Surrogate-model predictions

formula; functional; remark; result
gallium selenide (0001) (P63/mmc)/calcium oxide (100) (Fm-3m) interface; ML-r²SCAN+rVV10; -; interface separation energy 0.36 J m-2
lithium (110) (Im-3m)/rubidium tetrachlorozincate (001) (Pnma) interface; ML-r²SCAN+rVV10; this method failed a lab check: work of separation; interface separation energy 0.32 J m-2
Fm-3m Pb(111) on Pm-3m Ni3Si(110); ML-r²SCAN+rVV10; -; interface separation energy 2.77 J m-2
manganese arsenide (10-10) (P63/mmc)/Co2FeAl (100) (Fm-3m) interface; ML-r²SCAN+rVV10; -; interface separation energy 2.85 J m-2
Pnma K2SO4(100) on Fd-3m ZnGa2O4(111); ML-r²SCAN+rVV10; -; interface separation energy 1.42 J m-2
InGaO3 (10-10) (P63/mmc)/zinc selenide (110) (F-43m) interface; ML-r²SCAN+rVV10; -; interface separation energy 0.57 J m-2
P42/mnm RuO2(101) on P4/mmm MnAl(001); ML-r²SCAN+rVV10; -; interface separation energy 3.93 J m-2
lutetium monosulfide (100) (Fm-3m)/copper indium sulfide (110) (I-42d) interface; ML-r²SCAN+rVV10; this method failed a lab check: work of separation; interface separation energy 1.36 J m-2
P4/mmm CoPt(100) on Pnma CaSnO3(010); ML-r²SCAN+rVV10; this method failed a lab check: work of separation; interface separation energy 2.06 J m-2
Pnnm Pd2B(101) on I41/amd Mo2N(101); ML-r²SCAN+rVV10; -; interface separation energy 4.19 J m-2
ruthenium dioxide (100) (P42/mnm)/PtCoO2 (0001) (R-3m) interface; ML-r²SCAN+rVV10; -; interface separation energy 3.51 J m-2
AuSn (10-11) (P63/mmc)/tantalum diboride (10-12) (P6/mmm) interface; ML-r²SCAN+rVV10; -; interface separation energy 2.71 J m-2
P63/mmc TiSe(10-10) on P-3m1 MgBr2(0001); ML-r²SCAN+rVV10; this method failed a lab check: work of separation; interface separation energy 0.18 J m-2
vanadium aluminum carbide (0001) (P63/mmc)/yttrium iodide (0001) (R-3) interface; ML-r²SCAN+rVV10; this method failed a lab check: work of separation; interface separation energy 0.8 J m-2
Ru(0001) on LaOCl(001) (matlockite structure); ML-r²SCAN+rVV10; this method failed a lab check: a work of adhesion's change between two substrates; work of interfacial separation per unit area 0.86 J m-2
I4/mmm TiGa3(001) on P6/mmm LaCu2(0001); ML-r²SCAN+rVV10; -; interface separation energy 2.7 J m-2
CoAl(110) on Sc-ended ScB2(11−21) (aluminium diboride structure); ML-r²SCAN+rVV10; this method has passed no lab check, and failed one on pairs that react; work of interfacial separation per unit area 2.33 J m-2
calcium (001) coating on PdCoO2 (01−11) (delafossite structure); ML-r²SCAN+rVV10; this method has passed no lab check, and failed one on pairs that react; work of interfacial separation per unit area 3.28 J m-2
iron borate (10-14) (R-3c)/aluminum titanate (010) (Cmcm) interface; ML-r²SCAN+rVV10; -; interface separation energy 0.81 J m-2
AgLaOS (001) (P4/nmm)/potassium hydride (110) (Fm-3m) interface; ML-r²SCAN+rVV10; -; interface separation energy 1.27 J m-2
rhenium (0001) coating on niobium pentoxide (100) (B-type pentoxide structure); ML-r²SCAN+rVV10; this method failed a lab check: a work of adhesion's change between two substrates; work of interfacial separation per unit area 1.46 J m-2
P63mc AlN(11-20) on C2/c Nb2O5(001); ML-r²SCAN+rVV10; -; interface separation energy 1.28 J m-2
Pm-3m ScF3(110) on P21/m Bi2In4S9(001); ML-r²SCAN+rVV10; -; interface separation energy 0.9 J m-2
C2/m Nb6C5(110) on Cmcm YGe(001); ML-r²SCAN+rVV10; -; interface separation energy 2.64 J m-2
V6Si5 (110) (Ibam)/tin dioxide (101) (P42/mnm) interface; ML-r²SCAN+rVV10; this method failed a lab check: work of separation; interface separation energy 2.95 J m-2
rhodium silicide (111) (P213)/Co2AlSi2 (0001) (P-3m1) interface; ML-r²SCAN+rVV10; -; interface separation energy 4.15 J m-2
ruthenium dioxide (101) (P42/mnm)/Nb3B2 (111) (P4/mbm) interface; ML-r²SCAN+rVV10; -; interface separation energy 4.57 J m-2
cobalt monoboride (110) (Pnma)/LiC (101) (Immm) interface; ML-r²SCAN+rVV10; this method failed a lab check: work of separation; interface separation energy 1.73 J m-2
F-43m NbFeSb(110) on P-62m SrP(10-10); ML-r²SCAN+rVV10; -; interface separation energy 2.12 J m-2
Cu(111) on B-ended ScB2(11−21) (aluminium diboride structure); ML-r²SCAN+rVV10; this method has passed no lab check, and failed one on pairs that react; work of interfacial separation per unit area 3.68 J m-2
AuSn (0001) (P63/mmc)/cesium (110) (Im-3m) interface; ML-r²SCAN+rVV10; -; interface separation energy 0.93 J m-2
CuAu (101) coating on calcium zirconate (001) (orthorhombic perovskite structure); ML-r²SCAN+rVV10; this method failed a lab check: a work of adhesion's change between two substrates; work of interfacial separation per unit area 1.02 J m-2